rhombohedral Rb3NdBr6 in R3, No. 146, (11-20) surface / ML-r2SCAN+rVV10 / surface energy 0.20 J/m²
In0.75Al0.25As0.5625P0.4375/GaAs0.5P0.5, strained to GaAs0.1875Sb0.8125 (001) / ML-HSE06 + SOC (remark: this method failed a lab check) / hole barrier from the first layer into the second -0.39 eV
magnesium(0001)/calcium oxide (001) interface / ML-r2SCAN+rVV10 (remark: this method failed a lab check) / work of separation 0.54 J/m²
triclinic In3Mo4O16F in P-1, No. 2, V_{O}, at the defect's most favorable μ limit / ML-r2SCAN with HSE06 band edges (remark: further charges may be stable) / formation energy with Fermi level in mid gap 0.67 eV
tetragonal Zr5Fe4Ir in P4/mmm, No. 123, Ir–Fe antisite pair, charge: 0 / ML-DFT (r2SCAN) / energy to exchange two nearby atoms -0.18 eV
rhombohedral MgAl2O(BO3)2 in R-3c, No. 167, T/K = 300 / ML-DFT (r2SCAN) / isotopically pure lattice thermal conductivity 7.8 W/(m K)
monolayer GeSe on ZrC(100) / ML-r2SCAN+rVV10 / unrelaxed work of separation 1.03 J/m²
monolayer MoSi2N4 on Sb(01-12) / ML-r2SCAN+rVV10 / unrelaxed work of separation 0.31 J/m²
cubic ScAlTe in F-43m, No. 216 / ML-DFT (r2SCAN) / mean lattice thermal conductivity with one isotope of each element at 300 K by the Boltzmann equation in r2SCAN 7.5 W/(m K)
CuCo2O4 in I41/amd, (110) surface, from the bulk band edges / ML-DFT (r2SCAN) / ionization potential 5.70 eV
single-layer tungsten diselenide supported on ruthenium dioxide (110) / ML-r2SCAN+rVV10 / unrelaxed work of separation 0.42 J/m²
crystalline Ru3Ir/hafnium oxide gate stack / ML-DFT (r2SCAN) (remark: a learned potential made the glass) / unrelaxed work of separation 1.55 J/m²